Machine-learning estimates, not calculations

Within ML-predicted HSE06, the 1NN complex of O on the C sublattice with the Sn_Si substitutional defect in 4H-SiC is found to have a fixed-charge binding energy for O_C(+1) + Sn_Si(0) → O_C–Sn_Si(+1) of 0.76 eV. Within ML-predicted HSE06, the Ag_Si substitutional defect adjacent to a single C atom replacing Si in silicon is found to have a stabilization energy of the pair in Ag_Si(+1) + C_Si(0) → Ag_Si–C_Si(+1) of 0.72 eV. Within ML-HSE06, interstitial Hf paired with Se substituting for O at nearest-neighbour distance in monoclinic HfO2 is found to have a binding energy (positive if they attract) (Se_O(0) + Hf_i(-2) → Se_O–Hf_i(-2)) of 0.94 eV. Within ML-estimated HSE06, interstitial Ga next to interstitial Ga in wurtzite GaN is found to have a binding energy (attraction positive) for Ga_i(+1) + Ga_i(+1) + 2 e⁻ → Ga_i–Ga_i(0) of 1.37 eV. Within ML-predicted HSE06, the Co interstitial paired with the Si-on-Ge substitution at nearest-neighbour distance in α-quartz GeO2 is found to have a binding energy (positive if they attract) (Si_Ge(0) + Co_i(+2) → Si_Ge–Co_i(+2)) of 0 eV. Within ML-HSE06, Ta substituting for Zr beside Ca replacing a Hf atom in HfZrO4 (Pc) (an ordered alloy) is found to have a binding energy (positive if they attract) (Ca_Hf(0) + Ta_Zr(+1) → Ca_Hf–Ta_Zr(+1)) of 0.22 eV. The Ba_Al-Ge_Al pair in wurtzite AlN was studied in surrogate HSE06, where its defect-pair binding energy for Ba_Al(+1) + Ge_Al(+1) → Ba_Al–Ge_Al(+2) equals -0.07 eV. Within estimated HSE06, Re replacing an In atom paired with interstitial N in InGaZnO4 (P2/m) (an ordered alloy) is found to have a binding energy of the neutral pair of 1.85 eV.